## terbium aluminum chloride (TbAl3Cl12) (space group P3_112)
ML-r²SCAN+rVV10 results
remark: without LO-TO splitting
maximum zone-center phonon frequency (no LO-TO splitting): 559 cm^-1